{"compound": "AgScP2Se6", "space_group": "P-31c", "system": "V_P defect, in the growth that favours it most", "method": "ML-r2SCAN+rVV10 with HSE06 band edges", "remark": "further charges may be stable", "formation energy with Fermi level in mid gap [eV]": 1.89}